Estimated by a model fitted to DFT

The complex formed by Na on the Mo site and Cl on the S site (Na$_{Mo}$–Cl$_{S}$) in molybdenite (molybdenum disulphide) (P6$_3$/mmc) was studied in surrogate HSE06 (remark: shallow levels aren't counted), where its transition level above valence band (-1/-2) equals 0.68 eV. Diffusion of interstitial Ta in zinc-blende aluminum arsenide (q = +4) was studied in surrogate r2SCAN, where its migration barrier equals 1.97 eV. Sc on Ga's site next to interstitial Mn in zinc-blende GaAs (F-43m) was studied in ML-HSE06, where its binding energy (positive if they attract) (Sc_Ga(0) + Mn_i(0) → Sc_Ga–Mn_i(0)) equals 0.22 eV. Within estimated r2SCAN, diffusion of carbon-site manganese via carbon vacancies in TaC (Fm-3m) (rock-salt) is found to have a migration barrier of 4.07 eV. The complex formed by Ni in an interstitial position and S on the O site (Ni$_{i}$–S$_{O}$) in beta-gallium(III) oxide was studied in ML-predicted HSE06 (remark: shallow levels aren't counted), where its transition level above valence band (+2/+1) equals 2.53 eV. The complex formed by Ti on the C site and As on the C site (Ti$_{C}$–As$_{C}$) in 4H-silicon carbide was studied in ML-estimated HSE06 (remark: shallow levels aren't counted), where its transition level above valence band (+1/0) equals 2.7 eV. Within ML-estimated HSE06, the complex formed by F in an interstitial position and K on the Ga site (F$_{i}$–K$_{Ga}$) in wurtzite gallium nitride is found to have a binding energy (positive if they attract) (between neutral defects) of 1.7 eV. Within estimated HSE06, B on Ge's site next to interstitial C in diamond-cubic Ge (Fd-3m) is found to have a binding energy (positive if they attract) (B_Ge(-1) + C_i(+1) → B_Ge–C_i(0)) of 1.3 eV.